Estimates, from a fitted model

# ML-estimated band gap [eV]; ML-estimated total thermal conductivity [W m⁻¹ K⁻¹]; ML-estimated highest Raman-active frequency [cm⁻¹]; ML-estimated atomic volume Ω [Å³ per atom]
PrV<sub>0.9</sub>Cu<sub>0.1</sub>O<sub>4</sub>, 2.47 3.97 877 14.48
Nd<sub>4</sub>S<sub>3</sub>O<sub>4</sub>, 2.65 3.34 497 18.61
Ga2PN, 2.08 27.4 584 15.51
Na<sub>2</sub>Cd<sub>3</sub>(SO<sub>3</sub>)<sub>4</sub> [P-1], 4.80 1.37 1046 14.16
KBiP0.6As1.4S6, 1.95 0.65 516 25.2
Al0.72Mn0.28N, 3.12 18.8 779 10.52
FeK<sub>0.06</sub>Cu<sub>0.94</sub>Se<sub>2</sub>, 0.26 5.3 270 21.6
Cs<sub>3</sub>PLaSb, 1.17 0.54 232 43.8